The following values are all machine-learning estimates of the named functional's results, rather than calculations or measurements. Some random noise has been added.

Within the ML-HSE06 hybrid DFT approximation, the binding energy (energy released on pairing) for neutral pair from neutral constituents for the Cr_i–Br_O pair in tetragonal GeO2 takes the value -0.5 eV.
This section concerns the vacancy-dopant cluster S3V in Si-I with one Al atom in an interstitial position attached (remark: all defects neutral), whose incremental interstitial binding energy in ML-HSE06 hybrid DFT is 2.5 eV.
We report the ML-r²SCAN+rVV10 film-substrate work of separation (including relaxation, with the impurity remaining on the surface where it is more stable) for a film of Ca (001) on Hf-terminated aluminium diboride-structured HfB2 (0001) with 4.3 atoms/nm² of Zr at the interface (remark: this method has passed no lab check, and failed one on pairs that react) as 1.8 J/m^2.
Within ML-r2SCAN meta-GGA, the impurity-modified work of separation for the Cu3Au (111)/rutile-structured IrO2 (101) interface after the addition of 3.1 H atoms per square nanometre (remark: not checked against measurements) comes to about 1.8 J/m^2.
This section concerns a scandium–zinc defect pair (Sc<sub>Si</sub>–Zn<sub>Si</sub>) in zinc-blende SiGe (F-43m, atomically ordered alloy), whose E<sub>b</sub> for neutral defects (positive = bound) in ML-HSE06 hybrid DFT is 0.36 eV.
Our ML-r2SCAN meta-GGA estimate of the energy of segregation (dopant at the optimal interface site minus dopant in the semiconductor) for an extra vanadium atom between lattice sites at the junction of V3Si and Si (110) (remark: an idealized interface) is -2.22 eV.
For the bulk-to-interface segregation energy of substitutional As on the Si site where a-Hf0.7Ga0.3O1.85 meets SiGe3 (001) (remark: an idealized interface; a learned potential made the glass), ML-r2SCAN meta-GGA yields about -0.35 eV.
In the case of Ag (111) on rutile-structured IrO2 (110) with 6.4e14 F atoms per square centimetre between them (remark: this method has passed no lab check, and failed one on pairs that react), the work of separation from ML-r²SCAN+rVV10 is about 1.9 J/m^2.
The pairing energy (neutral defects, energy cost of separating the pair) obtained with ML-HSE06 hybrid DFT for Co at an interstitial site adjacent to a substitutional Ti dopant in diamond cubic Si (Fd-3m) is 1.07 eV.
